Neural-network predictions for possibly hypothetical materials

According to ML-r2SCAN+rVV10, amorphous In0.54Ga0.29Zn0.09Hf0.08O1.5 (remark: a learned potential made the glass) has an elastic modulus of 112 GPa.

According to ML-r2SCAN+rVV10, amorphous Sb18Se63S19 (remark: a learned potential made the glass) has an elastic modulus of 15 GPa.

At the ML-r2SCAN+rVV10 level, amorphous Sn0.5Si0.44In0.06O1.97 (remark: a learned potential made the glass) shows an elastic modulus of 85 GPa.

At the ML-r2SCAN+rVV10 level, amorphous Ti0.51Ta0.27Zr0.22O2.14 (remark: a learned potential made the glass) shows an elastic modulus of 115 GPa.

According to ML-r2SCAN+rVV10, amorphous Hf0.53Te0.38Sb0.09 (remark: a learned potential made the glass) has an elastic modulus of 63 GPa.

At the ML-r²SCAN level, amorphous Co0.66Si0.17W0.17 (remark: a learned potential made the glass; the modulus is about 15% above a fully relaxed glass's) shows an elastic modulus of 190 GPa.

At the ML-r2SCAN+rVV10 level, amorphous Te0.46S0.25As0.18Se0.11 (remark: a learned potential made the glass) shows an elastic modulus of 17 GPa.

According to ML-r2SCAN+rVV10, amorphous Si93Ca7 oxide (remark: a learned potential made the glass) has an elastic modulus of 68 GPa.

According to ML-r²SCAN, amorphous Ga0.67Mo0.33 (remark: a learned potential made the glass; the modulus is about 15% above a fully relaxed glass's) has an elastic modulus of 116 GPa.

At the ML-r²SCAN level, amorphous N0.49Zr0.44Ni0.07 (remark: a learned potential made the glass; the modulus is about 15% above a fully relaxed glass's) shows an elastic modulus of 172 GPa.

At the ML-r²SCAN level, amorphous Si0.5Mo0.38Ba0.12 (remark: a learned potential made the glass; the modulus is about 15% above a fully relaxed glass's) shows an elastic modulus of 103 GPa.

At the ML-r²SCAN level, amorphous Co0.89Ge0.11 (remark: a learned potential made the glass; the modulus is about 15% above a fully relaxed glass's) shows an elastic modulus of 148 GPa.

At the ML-r²SCAN level, amorphous Zr0.56Cu0.44 (remark: a learned potential made the glass; the modulus is about 15% above a fully relaxed glass's) shows an elastic modulus of 73 GPa.

According to ML-r2SCAN+rVV10, amorphous Ta55Fe27La18 oxide (remark: a learned potential made the glass) has an elastic modulus of 88 GPa.

At the ML-r2SCAN+rVV10 level, amorphous Pt59Hf24Ge17 oxide (remark: a learned potential made the glass) shows an elastic modulus of 84 GPa.

According to ML-r2SCAN+rVV10, amorphous B68Al19Si9P4 oxide (remark: a learned potential made the glass) has an elastic modulus of 40 GPa.

According to ML-r2SCAN+rVV10, amorphous Y0.64Sr0.23Si0.13O1.45 (remark: a learned potential made the glass) has an elastic modulus of 89 GPa.

At the ML-r2SCAN+rVV10 level, amorphous Zn0.57Ge0.27W0.12La0.04O1.53 (remark: a learned potential made the glass) shows an elastic modulus of 75 GPa.

According to ML-r2SCAN+rVV10, amorphous boron silicon oxynitride (B0.63Si0.37O0.914N0.514) (remark: a learned potential made the glass) has an elastic modulus of 73 GPa.

According to ML-r2SCAN+rVV10, amorphous H0.43Si0.3Y0.27 (mass density 2.353 g cm⁻³) (remark: a learned potential made the glass) has an elastic modulus of 102 GPa.

According to ML-r2SCAN+rVV10, amorphous Hf54Pd26C20 oxide (remark: a learned potential made the glass) has an elastic modulus of 101 GPa.

According to ML-r2SCAN+rVV10, amorphous Al34Si32Hf21Zr13 oxynitride with 44% N (remark: a learned potential made the glass) has an elastic modulus of 159 GPa.

At the ML-r2SCAN+rVV10 level, amorphous Si0.73B0.24Zr0.03O1.88 (remark: a learned potential made the glass) shows an elastic modulus of 52 GPa.

At the ML-r2SCAN+rVV10 level, amorphous La64Nb36 oxide (remark: a learned potential made the glass) shows an elastic modulus of 78 GPa.

According to ML-r2SCAN+rVV10, amorphous Zr0.65Y0.35O1.82 (remark: a learned potential made the glass) has an elastic modulus of 132 GPa.

At the ML-r2SCAN+rVV10 level, amorphous Al78La22 oxynitride with 28% N (remark: a learned potential made the glass) shows an elastic modulus of 134 GPa.

At the ML-r2SCAN+rVV10 level, amorphous Si0.83Mg0.17Ox (remark: a learned potential made the glass) shows an elastic modulus of 72 GPa.

According to ML-r2SCAN+rVV10, amorphous Ge9Se83Te8 (remark: a learned potential made the glass) has an elastic modulus of 13 GPa.

According to ML-r2SCAN+rVV10, amorphous Ti0.4La0.3Ba0.27W0.03O1.61 (remark: a learned potential made the glass) has an elastic modulus of 67 GPa.

According to ML-r2SCAN+rVV10, amorphous In0.43Zn0.3W0.27O1.76 (remark: a learned potential made the glass) has an elastic modulus of 79 GPa.

According to ML-r2SCAN+rVV10, amorphous Ti50Nb23Fe18Zn9 oxide (remark: a learned potential made the glass) has an elastic modulus of 102 GPa.

According to ML-r2SCAN+rVV10, amorphous YAlBOx (Y:Al:B = 55:23:22) (remark: a learned potential made the glass) has an elastic modulus of 107 GPa.